Throughout this document, values are a machine-learned model's estimates of what the named functional would produce, not calculations or measurements. Some random noise has been added.

The predicted segregation energy (best interface site versus semiconductor bulk, negative values favour pile-up) for the Zr_i defect at the Ge(110) face beneath a layer of Co (remark: an idealized interface), using ML-predicted r2SCAN, is -3.55 eV.
The table lists the ML-predicted r2SCAN work of separation after relaxation for Au(001) deposited over Ti at an areal density of 8.6 nm^-2 on FeSi-type CoSi(110) (remark: not checked against measurements) as 3.1 J/m².
Next is In(101)/Nb-ended Nb2AlC(0001) (211 MAX structure) with 10.7 Cl atoms per square nanometre between film and substrate (remark: this method has passed no lab check, and failed one on pairs that react), where ML-predicted r2SCAN+rVV10 puts the work of separation at 0.37 J/m2.
With the ML-predicted HSE06 functional, the neutral-pair binding energy for bulk hexagonal BN with an extra Ti atom between lattice sites sitting right next to the As-on-N substitution works out to 0.5 eV.
If you need the segregation energy per atom (most stable interface position minus a position inside the semiconductor) for Be occupying one Si site at the SiGe(001) face beneath a layer of Ni2Si (remark: an idealized interface), ML-predicted r2SCAN gives -1.0 eV.
In the case of the Pt interstitial and one Sc atom in an interstitial position on neighbouring sites in SiGe, ordered as zinc blende (the real alloy is random) (remark: all defects neutral), the defect-pair binding energy from ML-predicted HSE06 is about 1.1 eV.
For a single Cu interstitial at the interface of Si(001) with an overlayer of amorphous In0.8Nb0.2O1.7 (remark: an idealized interface; a learned potential made the glass), the segregation energy per atom (most stable interface position minus a position inside the semiconductor) expected from ML-predicted r2SCAN is -0.4 eV.
